Estimated by a model fitted to DFT

Q: What does estimated HSE06 give for a phosphorus-on-oxygen substitution next to an oxygen self-interstitial in HZO (Pc) (an ordered alloy) (remark: shallow levels aren't counted)?
A: The transition level above valence band (-1/-3) is 3.34 eV.

Q: What does surrogate HSE06 give for C on As's site next to P on Ga's site in zinc-blende GaAs (F-43m) (remark: shallow levels aren't counted)?
A: The transition level above valence band (+1/0) is 1.1 eV.

Q: What does ML-HSE06 give for a potassium-on-magnesium substitution next to a magnesium monovacancy in periclase (magnesium oxide) (remark: shallow levels aren't counted)?
A: The transition level above valence band (+1/0) is 0.76 eV.

Q: What does ML-estimated HSE06 give for a zinc-on-lanthanum substitution next to a lanthanum monovacancy in hexagonal lanthanum oxide (P3̄m1) (remark: shallow levels aren't counted)?
A: The transition level above valence band (-2/-4) is 1.82 eV.